- Nb3MoTe6Se2 in P3m1, no. 156: ML-r²SCAN+rVV10 single-crystal elastic constant C13 11 GPa
- Mg6Be7SiAu8 in Cmme, no. 67: ML-r2SCAN single-crystal elastic constant C13 76 GPa
- LaSc2Zn6Si3P3 in P21/m, no. 11: ML-r2SCAN single-crystal elastic constant C13 51 GPa
- Ba3Sr3Ta2As6O2 in Pnma, no. 62: ML-r²SCAN+rVV10 single-crystal elastic constant C13 28 GPa
- K4Sc14Se21 in C2/m, no. 12: ML-r2SCAN single-crystal elastic constant C13 25 GPa
- RbNiI3 in P63/mmc: ML-r²SCAN+U+rVV10 single-crystal elastic constant C13 8 GPa
- La2Pt3MnZn4 in P-4m2, no. 115: ML-r2SCAN single-crystal elastic constant C13 96 GPa
- Ba6As5F in C2/m, no. 12: ML-r²SCAN+rVV10 single-crystal elastic constant C13 23 GPa
- Ge4NiS5 in Imma, no. 74: ML-r²SCAN+rVV10 single-crystal elastic constant C13 33 GPa
- La2Rh2Al in Cmce, no. 64: ML-r2SCAN single-crystal elastic constant C13 75 GPa
- V5Ga in Cmmm, no. 65: ML-r2SCAN single-crystal elastic constant C13 107 GPa
- Ti2Zn2In in Pmma, no. 51: ML-r2SCAN single-crystal elastic constant C13 64 GPa
- Nd2CoMnO6 in Iba2, no. 45: ML-r²SCAN+U single-crystal elastic constant C13 128 GPa
- Al5In5Sb2 in P4/mmm, no. 123: ML-r2SCAN single-crystal elastic constant C13 42 GPa
- topaz (Al2SiO4F2): ML-r2SCAN single-crystal elastic constant C13 94 GPa
- Cs3ZnBr5 in Pmn21: ML-r²SCAN+rVV10 single-crystal elastic constant C13 10 GPa